These calculated values have been blurred a little, so none is exact

compound & space group & system & method & remark & pairing energy for (Ti$_{Hf}$–V$_{Hf}$)[0] formed from Ti$_{Hf}$[0] + V$_{Hf}$[0] (positive = bound) [eV] \\
\hline
polar orthorhombic hafnium dioxide & Pca2$_1$, No. 29 & V$_{Hf}$-Ti$_{Hf}$ associate & approximate hybrid DFT (HSE06) & the host may rearrange around Ti_Hf–v_Hf(0); Ti_Hf–v_Hf can rearrange into a lower defect; v_Hf(0) can rearrange into a lower defect; the host may rearrange around v_Hf(0); v_Hf can rearrange into a lower defect & 0.85 \\